Task: estimate the ML-r²SCAN+rVV10 with HSE06 band edges result for the trigonal Te(10-10)/cubic Ge(111) interface.
Answer: valence band step from Ge to Te -0.10 eV

Q: What does ML-r²SCAN+rVV10 give for Ba₂CeS₄ (Pbam)?
A: The estimated energy band gap is 1.27 eV.

Q: What does ML-DFT-r2SCAN give for a Ba₄CaPtSi₈B₄O₂₈(100) slab (Fmm2)?
A: The ionization potential (IP) is 5.96 eV.

Q: What does ML-r²SCAN+rVV10 with HSE06 band edges give for the orthorhombic As₂O₅(101)/hexagonal WS₂(0001) interface?
A: The valence band step from WS₂ to As₂O₅ is -3.07 eV.

Q: What does ML-r²SCAN+rVV10 give for a-Si–C–O (55 at.% Si, 38 at.% C and 7 at.% O, 2.471 g/cc) (remark: a learned potential made the glass)?
A: The tensile modulus is 179 GPa.

Q: What does ML-HSE06 + spin-orbit coupling give for a Cd₀.₉₃₇₅Zn₀.₀₆₂₅Se/Ga₀.₆₈₇₅In₀.₃₁₂₅P heterostructure on GaAs(110) (remark: this method failed a lab check)?
A: The conduction band step from Zn₀.₀₆₂₅Cd₀.₉₃₇₅Se to In₀.₃₁₂₅Ga₀.₆₈₇₅P is 0.72 eV.

Task: estimate the ML-r²SCAN with hybrid band edges result for amorphous Sm₀.₉Al₀.₁O₁.₀₉N₀.₂₇ deposited on 4H-SiC (remark: a learned potential made the glass; this method failed a lab check; 4f levels left out).
Answer: electron injection barrier -0.16 eV

Q: What does ML-r²SCAN+rVV10 with HSE06 band edges give for Bi(0001) on rhombohedral trifluoride-type AlF₃(10−10)?
A: The n-type Schottky barrier height is 2.06 eV.

Q: What does ML-DFT-r2SCAN give for the point defect v(S)× in Rb₂Mg₃S₄ (Ibam) (at the S-rich extreme)?
A: The defect formation enthalpy ΔH_f is 4.55 eV.

Q: What does ML-r²SCAN+rVV10 give for monolayer HfSe2 on TiC(100)?
A: The unrelaxed work of separation W_sep is 0.48 J/m².

Q: What does ML-r²SCAN with HSE06 band edges give for As vacancy in MgSiAs2 (I-42d) (in the growth that favours it most) (remark: further charges may be stable)?
A: The defect formation enthalpy with the Fermi energy at midgap is 2.75 eV.

Task: estimate the ML-DFT-r2SCAN result for CdAl2Se2S2 (Pmc21).
Answer: r2SCAN electronic dielectric constant 5.06